Q: What does ML-DFT (r2SCAN) give for crystalline AgIr on amorphous HfO2 with 7 O/nm² between them (remark: a learned potential made the glass)?
A: The unrelaxed work of separation is 2.33 J/m2.

Task: estimate the ML-DFT (r2SCAN) result for crystalline Nb₃HfN₄ on an a-HfSiO₄ substrate (remark: a learned potential made the glass).
Answer: unrelaxed work of separation 0.78 J/m2

Q: What does ML-DFT (r2SCAN) give for Co3Al on amorphous ZrO2 with 7 O/nm² between them (remark: a learned potential made the glass)?
A: The unrelaxed work of separation is 3.36 J/m2.

Q: What does ML-DFT (r2SCAN) give for MnNb on an a-HfSiO₄ substrate (remark: a learned potential made the glass)?
A: The unrelaxed work of separation is 1.92 J/m2.

Q: What does ML-DFT (r2SCAN) give for crystalline Rh₃Hf on an a-ZrO₂ substrate (remark: a learned potential made the glass)?
A: The unrelaxed work of separation is 3.09 J/m2.

Q: What does ML-DFT (r2SCAN) give for crystalline WAlC₂ on an a-Al₂O₃ substrate, interfacial oxygen 4.5 nm⁻² (remark: a learned potential made the glass)?
A: The unrelaxed work of separation is 2.49 J/m2.

Task: estimate the ML-DFT (r2SCAN) result for crystalline Ta3TiC4 on amorphous Al2O3 (remark: a learned potential made the glass).
Answer: unrelaxed work of separation 1.30 J/m2

Q: What does ML-DFT (r2SCAN) give for BiLa on an a-HfO₂ substrate (remark: a learned potential made the glass)?
A: The unrelaxed work of separation is 2.08 J/m2.

Q: What does ML-DFT (r2SCAN) give for Mn₃Ru on an a-Al₂O₃ substrate, interfacial oxygen 4.5 nm⁻² (remark: a learned potential made the glass)?
A: The unrelaxed work of separation is 1.97 J/m2.

Q: What does ML-DFT (r2SCAN) give for Pt3Mn on amorphous ZrO2 (remark: a learned potential made the glass)?
A: The unrelaxed work of separation is 1.70 J/m2.

Q: What does ML-DFT (r2SCAN) give for crystalline Tc on an a-Al₂O₃ substrate, interfacial oxygen 7 nm⁻² (remark: a learned potential made the glass)?
A: The unrelaxed work of separation is 1.62 J/m2.

Q: What does ML-DFT (r2SCAN) give for Bi₃Pt on an a-SiO₂ substrate (remark: a learned potential made the glass)?
A: The unrelaxed work of separation is 0.04 J/m2.

Q: What does ML-DFT (r2SCAN) give for AuNi on an a-HfO₂ substrate (remark: a learned potential made the glass)?
A: The unrelaxed work of separation is 1.07 J/m2.

Q: What does ML-DFT (r2SCAN) give for crystalline Sc₃Ni on an a-HfO₂ substrate (remark: a learned potential made the glass)?
A: The unrelaxed work of separation is 4.27 J/m2.

Task: estimate the ML-DFT (r2SCAN) result for Nb₃Ni on an a-SiO₂ substrate (remark: a learned potential made the glass).
Answer: unrelaxed work of separation 1.88 J/m2

Q: What does ML-DFT (r2SCAN) give for crystalline Ta₃MoN₄ on an a-HfO₂ substrate, interfacial oxygen 2 nm⁻² (remark: a learned potential made the glass)?
A: The unrelaxed work of separation is 2.42 J/m2.